Predictions of a model fitted to DFT for possibly hypothetical materials

With ML-DFT (PBEsol), we obtain for the (100) surface of Ba4As3Se [I4/mmm] a work function of 3.06 eV. Calculations on a MoSc₁₅N₁₆(321) slab [#229] with ML-r2SCAN meta-GGA yield a work function of 2.87 eV. With ML-r2SCAN meta-GGA, we obtain for an Ir₂Al(110) slab [#71] a work function of 5.05 eV. With ML-r2SCAN+rVV10, we obtain for an Ag₂Sr(101̄2) slab [#191] a work function of 3.00 eV.